Machine-learning estimates for possibly hypothetical materials (not first-principles results)

Q: What does ML-r²SCAN give for the (301) surface of Ta2AgBe2 (P4/mbm)?
A: The surface formation energy is 2.78 J/m^2.

Q: What does ML-r2SCAN+rVV10 with HSE06 band edges give for a native Te interstitial (Te<sub>i</sub>) in tetragonal AlCuTe<sub>2</sub> (I-42d) (remark: further charges may be stable)?
A: The (0/-) acceptor level above the valence band is 1.46 eV.

Task: estimate the ML-r2SCAN+rVV10 result for BaCaAl4Si4O16 (P-3).
Answer: hole mass 7.9 m_0

Q: What does ML-r²SCAN give for Ba2SrYO4 (P2/m)?
A: The E<sub>f</sub> is -2.95 eV/atom.

Task: estimate the ML-HSEsol result for cubic AlBaNaO<sub>6</sub>W (F-43m).
Answer: estimated band gap E<sub>g</sub> 4.03 eV

Task: estimate the ML-r2SCAN+rVV10 result for glassy In<sub>36</sub>Hf<sub>27</sub>Te<sub>37</sub> (remark: a learned potential made the glass).
Answer: ΔE<sub>form</sub> -0.35 eV/atom

Q: What does ML-r²SCAN give for the CoSi<sub>2</sub>–Cd<sub>2</sub>SeTe(001) interface?
A: The interfacial energy γ is 1.58 J/m^2.

Q: What does ML-r2SCAN+rVV10, quasi-harmonic to first order give for orthorhombic Au<sub>3</sub>Ca<sub>2</sub>Ni<sub>4</sub>Rh<sub>3</sub>Sb (Pmm2)?
A: The direction-averaged linear expansion coefficient α<sub>L</sub>(300 K) computed with the r2SCAN functional is 11.8 ppm/K.

Q: What does ML-r2SCAN+U give for tetragonal F<sub>3</sub>O<sub>12</sub>S<sub>2</sub>SeV<sub>3</sub> (I4<sub>1</sub>md)?
A: The hole mass is 9.4 m_0.

Task: estimate the ML-r2SCAN+rVV10 with HSE06 band edges result for I-42d CuGaSe<sub>2</sub>(110)/P4<sub>2</sub>/nmc HfO<sub>2</sub>(100), coincidence cell 4.
Answer: valence band offset of CuGaSe<sub>2</sub> with respect to HfO<sub>2</sub> 3.36 eV

Q: What does ML-r2SCAN+rVV10 give for Ca2LaZn2GaAu3 (P-62m)?
A: The rigidity modulus is 21.3 GPa.

Q: What does ML-r²SCAN give for La6InSn (P4/mmm)?
A: The estimated band gap E<sub>g</sub> is 0.00 eV.

Q: What does ML-r2SCAN+U+rVV10 give for triclinic AuBi<sub>2</sub>O<sub>5</sub> (P-1)?
A: The estimated band gap E<sub>g</sub> is 0.59 eV.

Task: estimate the ML-r2SCAN+rVV10 result for Pa-3 CoS<sub>2</sub>(100) on Pm-3m ScPd<sub>3</sub>(100) (remark: this method failed a lab check).
Answer: work of separation W<sub>sep</sub> 2.37 J/m^2

Q: What does ML-r²SCAN give for the (0001) surface of Zr2Mo2Pt2C3 (P-3m1)?
A: The electron work function is 4.43 eV.

Task: estimate the ML-r²SCAN result for amorphous Si44Al39Ti17 oxide (remark: a learned potential made the glass).
Answer: static relative permittivity 6.91

Task: estimate the ML-HSE06 + spin-orbit coupling result for the In<sub>0.3125</sub>Ga<sub>0.6875</sub>As<sub>0.75</sub>Sb<sub>0.25</sub>/In<sub>0.25</sub>Al<sub>0.6875</sub>Ga<sub>0.0625</sub>As<sub>0.875</sub>P<sub>0.125</sub> heterojunction on GaAs(001) (remark: this method failed a lab check).
Answer: conduction band offset of In<sub>0.25</sub>Al<sub>0.6875</sub>Ga<sub>0.0625</sub>As<sub>0.875</sub>P<sub>0.125</sub> with respect to In<sub>0.3125</sub>Ga<sub>0.6875</sub>As<sub>0.75</sub>Sb<sub>0.25</sub> 0.40 eV

Q: What does ML-r²SCAN give for cubic AlAuCa<sub>2</sub> (Fm-3m)?
A: The rigidity modulus is 22.7 GPa.

Task: estimate the ML-r²SCAN result for hexagonal Cs<sub>2</sub>S<sub>9</sub>Si<sub>3</sub>Sn (P6<sub>3</sub>/m) (temp. 300 K).
Answer: isotope-pure lattice thermal conductivity (LTC) 1.08 W/(m·K)

Q: What does ML-r2SCAN+rVV10 give for glassy (Sc<sub>2</sub>O<sub>3</sub>)<sub>0.541</sub>(GeO<sub>2</sub>)<sub>0.361</sub>(P<sub>2</sub>O<sub>5</sub>)<sub>0.098</sub> (remark: a learned potential made the glass)?
A: The Young's modulus is 107 GPa.

Task: estimate the ML-r²SCAN result for La4ScAg3 (Pmmm).
Answer: E<sub>f</sub> -0.15 eV/atom

Q: What does ML-r2SCAN+rVV10 give for single-layer Bi<sub>2</sub>Se<sub>3</sub> in contact with Co(0001)?
A: The unrelaxed W<sub>sep</sub> is 1.94 J/m^2.

Task: estimate the ML-r²SCAN result for cubic Be<sub>2</sub>HPd<sub>6</sub> (Fm-3m).
Answer: E<sub>f</sub> -0.31 eV/atom

Q: What does ML-HSE give for trigonal CsF<sub>9</sub>Rb<sub>3</sub>Zn<sub>2</sub> (P-3m1)?
A: The estimated band gap E<sub>g</sub> is 0.00 eV.